{"formula": "Si23.2Ta7.5Sr2O67.3 glass", "xc": "ML-DFT (r2SCAN)", "remark": "a learned potential made the glass", "predicted gap with tail states [eV]": 3.97}
{"formula": "a-SiO2/(Ti,U)O_x/a-HfO2 (Ti:U = 75:25 in the interlayer)", "xc": "ML-DFT (r2SCAN)", "remark": "a learned potential made the glass; this method failed a lab check; the HfO2 is largely crystalline", "threshold shift [V]": -0.181}
{"formula": "ZnZrN2", "sg": "Pna21", "case": "(120) surface, from the bulk band edges", "xc": "ML-hybrid DFT (HSE06)", "ionization energy [eV]": 4.95}
{"formula": "cubic ZnSe(110) grown on cubic Li2S(110)", "xc": "ML-r2SCAN+rVV10", "remark": "this method failed a lab check", "work of separation [J/m²]": 1.06}
{"formula": "BaAg4Br6", "sg": "I41cd", "xc": "ML-DFT (r2SCAN)", "electronic permittivity by r2SCAN": 4.20}
{"formula": "Nb2TeO6(SO4)2", "sg": "R-3", "xc": "ML-r2SCAN+rVV10", "bulk modulus [GPa]": 46.8}
{"formula": "Ca3Si2B6O16", "sg": "P-1", "case": "neutral calcium monovacancy (V_Ca), Ca-rich conditions", "xc": "ML-DFT (r2SCAN)", "formation energy [eV]": 11.04}
{"formula": "LiPr2Cd", "sg": "Fm-3m", "xc": "ML-DFT (PBEsol)", "shear modulus [GPa]": 16.3}
{"formula": "CoGa on top of ZnTe(001)", "xc": "ML-DFT (r2SCAN)", "interface energy [J/m²]": 0.92}
{"formula": "Mg26.3Si8.1Al5.1Ta3O57.5 glass", "xc": "an ML model of a learned potential", "density [g/cm³]": 3.44}
{"formula": "La3Fe12Co9Ir4Rh4", "sg": "P2/m", "case": "(10-1) face", "xc": "ML-DFT (r2SCAN)", "work function [eV]": 3.72}
{"formula": "SrY2HgP3", "sg": "R-3m", "xc": "ML-r2SCAN+rVV10", "formation energy [eV/atom]": -1.34}
{"formula": "YC2 on InGaAs2(001)", "xc": "ML-r2SCAN with HSE06 band edges", "remark": "this method failed a lab check", "electron barrier [eV]": -0.30}
{"formula": "Ni(111) deposited on Si-terminated La2SiO5(010)", "xc": "ML-r2SCAN+rVV10 with HSE06 band edges", "electron barrier [eV]": 2.36}
{"formula": "ScFe3Cu3O8", "sg": "Fm-3m", "xc": "ML-DFT (r2SCAN)", "plasma frequency [eV]": 0.82}
{"formula": "non-crystalline gallium (ρ = 3.324 g/cm³)", "xc": "ML-r2SCAN+rVV10", "remark": "a learned potential made the glass", "Young's modulus [GPa]": 155}